Surrogate-model predictions for known or invented materials (not simulated directly)

[an ML model of a dielectric-dependent hybrid+SOC] AgNbO3/LaAl0.75Y0.25O3 on CaHf0.25Ti0.75O3(001) (remark: this method failed a lab check): valence band lineup (AgNbO3 measured from LaAl0.75Y0.25O3) = 1.00 eV
[ML-r2SCAN] MnNbCr2SiB2 (P3m1, #156): ωp = 2.07 eV
[ML-r2SCAN] EuCuTeO6 (P-31c): hole effective mass mp* = 5.2 m_0
[ML-HSE06] a-Si0.44Y0.28Al0.28O1.72 (remark: a learned potential made the glass): predicted gap with tail states = 5.70 eV
[ML-r2SCAN] ScAlZnGe2 (P3m1, #156): ωp = 2.34 eV
[ML-HSE06] RaS2 (I4/mmm, #139): predicted bandgap = 2.58 eV
[ML-r²SCAN with HSE06's shift] a-Ge0.15Sb0.31Se0.54 (remark: a learned potential made the glass; this method failed a lab check): predicted Eg (Tauc) = 1.07 eV
[ML-r²SCAN+rVV10 with HSE06 band edges] MgPdF6(0001) on cubic HfO2(111): valence band lineup (MgPdF6 measured from HfO2) = -2.62 eV
[ML-r²SCAN+rVV10] FrCs7F8 (P-43m): average electron effective mass = 0.43 m_0
[ML-r²SCAN with HSE06 band edges] FeNi3 on a GaN(10-10) substrate (remark: this method failed a lab check): Schottky barrier to the conduction band = 1.28 eV
[ML-r2SCAN] ZrAgZn (P-6m2, #187): ωp = 4.82 eV
[ML-r²SCAN+rVV10] RaLa2ZrP4 (P2/m, #10): predicted bandgap = 0.00 eV
[ML-r²SCAN on a learned potential's paths] Fe6Se4O17 (P2/c), Fe migration by the vacancy mechanism, charge: 3, path: the easiest: activation energy for migration = 1.43 eV
[ML-r2SCAN] LaHfCuPd2 (P4/nmm, #129): predicted bandgap = 0.00 eV
[ML-r2SCAN] MgAg on 3C-SiC(001): interface energy E_int = 1.93 J m⁻²
[ML-r²SCAN+rVV10] Fm-3m Pt(111) on P6/mmm NbB2(10-11) (remark: this method failed a lab check): ideal work of separation = 4.09 J m⁻²